According to ML-r²SCAN with HSE06 band edges, Tc on Ge's site in TiPtGe [F-43m] (remark: further charges may be stable) has a transition level above valence band (0/-1) of 0.98 eV.
At the ML-HSE06 level, a native oxygen interstitial in monoclinic BaAl4O7 [C2/c] (remark: further charges may be stable) shows a transition level above valence band (0/-1) of 2.30 eV.
According to ML-DD-RSH-CAM, a tellurium vacancy in monoclinic Cu2ZnGeTe2S2 [C2] (remark: further charges may be stable) has a transition level above valence band (0/-1) of 0.98 eV.
According to ML-r²SCAN+rVV10 with HSE06 band edges, an indium vacancy in monoclinic Cu8In7VSe8S8 [C2] (remark: further charges may be stable) has a transition level above valence band (0/-1) of 0.16 eV.
According to ML-HSE06, Mn on Si's site in Rb2Mn3CrCu6Si3S15 [C2] (remark: further charges may be stable) has a transition level above valence band (0/-1) of 0.53 eV.
At the ML-r²SCAN+rVV10 with HSE06 band edges level, an iodine atom occupying a selenium lattice site in triclinic Cs2Na2TlZnAgSe5 [P-1] (remark: further charges may be stable) shows a transition level above valence band (0/-1) of 1.29 eV.
At the ML-r²SCAN with HSE06 band edges level, an aluminum atom occupying a titanium lattice site in monoclinic SrBe3TiN4 [Cm] (remark: further charges may be stable) shows a transition level above valence band (0/-1) of 0.56 eV.
According to ML-HSE06, a gold vacancy in monoclinic AuPAs [C2] (remark: further charges may be stable) has a transition level above valence band (0/-1) of 0.09 eV.